# A fitted model's guesses

Q: What does ML-r²SCAN+rVV10 give for cubic HfN(100)/tetragonal CdSiAs2(110), coincidence cell 2 (remark: this method failed a lab check)?
A: The work of separation is 1.62 J/m².